The following values are all machine-learning estimates of the named functional's results, rather than calculations or measurements. Some random noise has been added.

With the ML-predicted HSE06 hybrid DFT functional, the binding energy (positive if they attract) (between neutral defects) for the (Ag(i) + Mo(Si)) complex in Si works out to about 2.86 eV.
Applied to a N atom occupying a C lattice site complexed with interstitial Mo in 4H-silicon carbide, ML-predicted HSE06 hybrid DFT gives the binding energy (positive if they attract) (between neutral defects) as 1.6 eV.
For the nearest-neighbour configuration of an adsorbed fluorine atom and an added cobalt atom on top of the layer in 1L WS2, the ML-predicted HSE06 hybrid DFT pair binding strength (energy by which the neutral pair lies below its separate neutral constituents) is 3.85 eV.
The ML-predicted HSE06 hybrid DFT result for the binding energy (positive if they attract) (between neutral defects) of C on O's site next to Si on O's site in rhombohedral LaAlO3 (R-3c) is about 3.04 eV.
With the ML-predicted r2SCAN meta-GGA functional, the dopant segregation energy (positive if the dopant prefers the semiconductor interior to every interface site) for an interstitial sulfur atom placed at the Lu3Si5-on-Si(111) interface (remark: an idealized interface) works out to about -2.4 eV.
Method: ML-predicted HSE06 hybrid DFT; property: binding energy E$_b$ (neutral pair from neutral constituents, energy released on pairing); structure: the W-Cu pair (W$_\text{i}$–Cu$_\text{i}$) in GaP; value: 0.3 eV.
Checked the ML-predicted r2SCAN+rVV10 relaxed interfacial work of separation for Y(0001) on Ta2C(01-11) (anti-CdI2 type) with zirconium at 0.83 monolayer coverage where the two meet (remark: this method has passed no lab check, and failed one on pairs that react) and got 2.2 J m⁻².
ML-predicted HSE06 hybrid DFT binding energy (energy released when two neutral defects form a neutral pair) for a defect pair in 1L WS2 with an adsorbed tantalum atom next to the O_S substitutional defect: 0.93 eV.
In the ML-predicted r2SCAN meta-GGA description of substitutional magnesium at the interface of Ge(100) with an overlayer of a-Sc0.9Si0.1O1.55 (remark: an idealized interface; a learned potential made the glass), the bulk-to-interface transfer energy (dopant energy at the best interface site minus that in the semiconductor) is -2.2 eV.
For Cr_i–Ta_i in wurtzite beryllium oxide, ML-predicted HSE06 hybrid DFT gives the binding energy E_b (energy cost of separating the pair) for neutral defects as 0.9 eV.
If you need the binding energy (neutral defects, > 0 is attractive) for the Ca_Zr–N_i complex in HfZrO4 (No. 7, alloy with ordered site occupancy), ML-predicted HSE06 hybrid DFT gives 1.1 eV.
The ML-predicted r2SCAN+rVV10 result for the relaxed adhesion energy (work per area to split the interface, minimized over which surface keeps the impurity) of the interface between Pb(111) and MgO(110) (rock salt type) containing 5.4e14 chromium atoms per square centimetre (remark: this method failed a lab check: a work of adhesion's change between two substrates) is 1.32 J m⁻².
With ML-predicted r2SCAN meta-GGA, the segregation energy (final minus initial energy as the dopant leaves the semiconductor interior for the best interface site) for the BaSi/Si(100) heterointerface hosting one beryllium atom in place of a host Si atom (remark: an idealized interface) is -1.29 eV.
The ML-predicted r2SCAN meta-GGA segregation energy per dopant atom for indium at a site normally held by Si at the buried interface of Cu-covered Si(100) (remark: an idealized interface) is -1.2 eV.
Q: What is the ML-predicted HSE06 hybrid DFT complex binding energy (positive = bound) for neutral pair from neutral constituents for a pair made of an interstitial Pd atom and an interstitial Mo atom (Pd_i–Mo_i) in α-tin monoxide (P4/nmm, tetragonal)? A: about 1.4 eV.
The ML-predicted r2SCAN meta-GGA value of the work of separation (relaxed, with the impurity staying on whichever surface gives the lower energy) for AlN(11-20) (wurtzite type) covered first with a sheet density of 1.1e15 manganese atoms per cm² and then with Re(0001) (remark: not checked against measurements) is 3.19 J m⁻².
